crystal & functional & remark & ideal work of separation [J/m2] \\
\hline
PbTi3O7(001)/ferroelectric orthorhombic ZrO2(100) interface & ML-r2SCAN+rVV10 & this method failed a lab check & 1.8 \\